| crystal | symmetry | case | theory | remark | result |
|---|---|---|---|---|---|
| CaSrAu | P4/nmm | - | ML-DFT (r2SCAN) | - | reflectivity at the bottom of the spectral dip 56.6 % |
| AgNaO | P4/nmm, tetragonal | T/K = 300 | ML-DFT (r2SCAN) | - | frequency below which phonons contribute 50% of κ$_{L}$ 53.7 cm^-1 |
| Ag(O$_{2}$H$_{6}$N$_{2}$S)(ON) | P$\bar{1}$, triclinic | - | ML-r2SCAN+rVV10 shifted to the HSE06 gap | - | absorption threshold for vertical transitions at α = 1 μm⁻¹ 5.28 eV |
| TiTa2 | P63/mmc | - | ML-DFT (r2SCAN) | - | root-mean-square Fermi velocity 2.20 ×10⁵ m/s |
| SrSiIrB$_{2}$ | I$\bar{4}$m2, tetragonal | - | ML-DFT (r2SCAN) | - | minimum plasma frequency 3.19 eV |
| Li3SbS4 | Pmn21 | - | ML-DFT (r2SCAN) | - | energy-harvesting figure of merit FOM_max 1.52 GPa |
| titanium monotelluride | Pnma, orthorhombic | - | ML-r2SCAN+rVV10 | - | imaginary part of the dielectric constant due to interband transitions at 0.75 eV 29.8 |
| Cd$_{3}$Sb$_{3}$Se$_{2}$S$_{4}$Br$_{3}$ | P2$_{1}$/c, monoclinic | T/K = 300 | ML-DFT (r2SCAN) | - | median group velocity of heat-carrying phonons 1.37 km/s |
| Sr2CrRuO6 | C2/m | neutral O vacancy defect | ML-DFT (r2SCAN) | - | change in net magnetic moment per vacancy 0.024 μB |
| Mo$_{3}$Bi | P4/nmm, tetragonal | - | ML-DFT (r2SCAN) | - | minimum plasma frequency 2.01 eV |
| Ba$_{2}$CaHf$_{3}$As$_{6}$O$_{24}$ | P$\bar{1}$, triclinic | - | ML-r2SCAN shifted to the HSE06 gap | - | double refraction for 589 nm light 0.031 |
| MgCo$_{5}$Se$_{8}$ | P1, triclinic | - | ML-DFT (r2SCAN) | - | volume 18.5 Å³ per atom |
| BaSrS$_{2}$ | Cmcm, orthorhombic | - | ML-r2SCAN+rVV10 shifted to the HSE06 gap | - | refractive index n in the crystallographic c direction at λ = 589 nm 2.16 |
| beryllium pyrophosphate | C2/c, monoclinic | point defect P$_{Be}$ | ML-hybrid DFT (HSE06) | further charges may be stable | donor level (+/0) below E$_{c}$ 2.92 eV |
| Sr3Pt3Ge | Cmcm | - | ML-DFT (r2SCAN) | - | resistivity–mean free path product along the best axis 16.3 ×10⁻¹⁶ Ω m² |
| ZrAl$_{2}$SiBi$_{12}$O$_{21}$ | Cmm2, orthorhombic | - | ML-DFT (r2SCAN) | - | F$_{vib}$(100 K) 50.5 meV atom⁻¹ |